Neither calculated nor measured, every value below is a machine-learned model's estimate of what the named method would find. Some random noise has been added.

For bixbyite In2O3 with a single Ni interstitial sitting right next to a single Ru interstitial, ML-predicted HSE06 gives the neutral-pair binding energy as about 0.2 eV.
The pair binding energy (energy of the isolated neutral defects minus that of the neutral pair) obtained with ML-predicted HSE06 for the nearest-neighbour pair of La occupying one Zn site and one Cl atom in place of a host Se atom in zinc-blende ZnSe is about 0.5 eV.
The ML-predicted HSE06 number for the pairwise binding energy of a pair of adjacent defects in wurtzite BeO comprising one vanadium atom in place of a host Be atom and the Be vacancy (remark: all defects neutral) is 7.6 eV.
Result for an interstitial Hf atom as a nearest neighbour of S at an interstitial site in BAs (F-43m) (remark: all defects neutral), ML-predicted HSE06 level, defect-defect binding energy: about 1.91 eV.
The ML-predicted HSE06 prediction for the defect-pair binding energy (all species neutral, positive for attraction) of a single P atom replacing S immediately neighbouring As occupying one S site in WS2 (P63/mmc) is 0.5 eV.
In ML-predicted HSE06, the neutral-pair binding energy (positive when the pair is more stable than its separate neutral parts) associated with Sn occupying one Si site in the first coordination shell of a single As atom replacing Hf in HfSiO4 (I41/amd) is 0.74 eV.
